Surrogate-model predictions

{"formula": "diamond cubic silicon", "case": "Cr-vacancy pair (Cr_i–V_Si)", "xc": "ML-predicted HSE06", "binding energy (positive if they attract) (v_Si(-2) + Cr_i(+1) → v_Si–Cr_i(-1)) [eV]": 2.68}